Estimates, from a fitted model

Columns: ML-estimated thermal conductivity [W/(m K)]; ML-estimated Young's modulus [gigapascals]; ML-estimated bulk modulus [GPa]; ML-estimated Debye temperature [kelvin]
MgCrS2 is 2.62 90 70 360
LiAlC4O8 is 3.09 64 42.7 470
Rb2SeS3 (No. 14) is 0.64 18 14.0 160
Cu3NbS3.78Se0.22 is 3.43 63 43.7 290
AlVS4 is 2.86 36 24.1 270
Cd2Si is 7.4 80 63 270
Gd2.97Pb0.03Fe5O12 is 4.43 180 157 490
In2C2O7 is 3.91 120 108 420
TbAgSe2 is 0.89 63 56 210
Mg2Co11.95Ir0.05As7 is 1.97 170 152 370
H4C2.4Hf0.6N is 2.21 29 17.1 300
Yb2CdO4 is 4.13 140 139 350
CeGaS2O is 1.69 90 83 310
LiTlTe (No. 129) is 0.65 24 21.6 130
GaTlO2 is 2.64 72 67 240
Y4GeO8 is 3.22 180 158 500